compound & space group & theory & ΔEf [eV atom⁻¹] \\
\hline
NaBiSi2O6 & P2 & ML-r2SCAN meta-GGA & -2.47 \\
Bi6PtPd2 & No. 162 & ML-r2SCAN+rVV10 & -0.20 \\
InTi3N5 & P-1 & ML-r2SCAN+rVV10 & -1.32 \\
ReMgLiN & No. 127 & ML-r2SCAN meta-GGA & -0.38 \\
CaAl2Se2S2 & Ama2 & ML-r2SCAN meta-GGA & -1.50 \\
In3PtPd2Sc3 & No. 189 & ML-r2SCAN meta-GGA & -0.85 \\
Ca3As2O7 & No. 139 & ML-r2SCAN meta-GGA & -2.24 \\
Sn3InSr & No. 63 & ML-r2SCAN meta-GGA & -0.29 \\